Machine-learning estimates for possibly hypothetical materials (not first-principles results):

[ML-r2SCAN+rVV10] Fd-3m CoAl2O4(100) on P42/mnm TiO2(100) (remark: this method failed a lab check): ideal work of separation = 2.52 J m-2
[ML-r2SCAN+rVV10] YGa2(10-11) [P6/mmm]/Hf(0001) [P6_3/mmc] (remark: this method failed a lab check): ideal work of separation = 3.03 J m-2
[ML-r2SCAN+rVV10] Mo2N(001) [I4_1/amd]/HfH2(101) [I4/mmm] (remark: this method failed a lab check): ideal work of separation = 3.26 J m-2
[ML-r2SCAN+rVV10] Pd4S(110) [P-42_1c]/Pr2O2Se(01-11) [P-3m1] (remark: this method failed a lab check): ideal work of separation = 1.54 J m-2
[ML-r2SCAN+rVV10] I4/mmm Pt2Si(112) on P21/m Zn3Mo2O9(001) (remark: this method failed a lab check): ideal work of separation = 0.91 J m-2
[ML-r2SCAN+rVV10] R-3c IrF3(10-14) on Fm-3m PbSe(110) (remark: this method failed a lab check): ideal work of separation = 2.02 J m-2
[ML-r2SCAN+rVV10] Pnma NiSi(111) on Fm-3m HfO2(110) (remark: this method failed a lab check): ideal work of separation = 1.96 J m-2
[ML-r2SCAN+rVV10] Fm-3m NaBr(110) on P-4m2 Si3Ge(112) [diamond structure (110)] (remark: this method failed a lab check): ideal work of separation = 0.54 J m-2
[ML-r2SCAN+rVV10] CoPt(100) [P4/mmm]/PtTe2(0001) [P-3m1] (remark: this method failed a lab check): ideal work of separation = 1.97 J m-2
[ML-r2SCAN+rVV10] CaO(100) [Fm-3m]/AlSb(110) [F-43m], fit 2 (remark: this method failed a lab check): ideal work of separation = 0.64 J m-2
[ML-r2SCAN+rVV10] Pt5Se4(001) [P2_1/c]/BAs(110) [F-43m] (remark: this method failed a lab check): ideal work of separation = 1.12 J m-2
[ML-r2SCAN+rVV10] SrS(100) [Fm-3m]/Ca2AsI(0001) [R-3m] (remark: this method failed a lab check): ideal work of separation = 0.20 J m-2
[ML-r2SCAN+rVV10] YOF(0001) [R-3m]/LiI(111) [Fm-3m] (remark: this method failed a lab check): ideal work of separation = 0.38 J m-2
[ML-r2SCAN+rVV10] Fm-3m LiF(100) on I4/mmm Ba2HfS4(001) (remark: this method failed a lab check): ideal work of separation = 0.38 J m-2
[ML-r2SCAN+rVV10] CaMg2N2(0001) [P-3m1]/RbErS2(0001) [R-3m] (remark: this method failed a lab check): ideal work of separation = 0.15 J m-2
[ML-r2SCAN+rVV10] Na2S(111) [Fm-3m]/Ba2ZrO4(001) [I4/mmm] (remark: this method failed a lab check): ideal work of separation = 0.61 J m-2
[ML-r2SCAN+rVV10] ScAlCO(01-12) [R-3m]/Sr3Ti2O7(001) [I4/mmm] (remark: this method failed a lab check): ideal work of separation = 1.05 J m-2
[ML-r2SCAN+rVV10] P-3m1 CaMg2As2(0001) on Fm-3m KBr(100), fit 2 (remark: this method failed a lab check): ideal work of separation = 0.37 J m-2
[ML-r2SCAN+rVV10] K2PtCl6(110) [Fm-3m]/BaTe(100) [Fm-3m] (remark: this method failed a lab check): ideal work of separation = 0.33 J m-2
[ML-r2SCAN+rVV10] F-43m ZnSe(110) on C2/c ZrMo2O8(001) (remark: this method failed a lab check): ideal work of separation = 0.38 J m-2
[ML-r2SCAN+rVV10] Mg(0001) [P6_3/mmc]/Ba2ZrO4(001) [I4/mmm] (remark: this method failed a lab check): ideal work of separation = 0.64 J m-2
[ML-r2SCAN+rVV10] BP(110) [F-43m]/Ru2Si(010) [Pnma] (remark: this method failed a lab check): ideal work of separation = 3.41 J m-2
[ML-r2SCAN+rVV10] KMgF3(100) [Pm-3m]/Sr2Sn(001) [Pnma] (remark: this method failed a lab check): ideal work of separation = 0.72 J m-2
[ML-r2SCAN+rVV10] MnSb(10-10) [P6_3/mmc]/CuRhO2(01-12) [R-3m] (remark: this method failed a lab check): ideal work of separation = 1.32 J m-2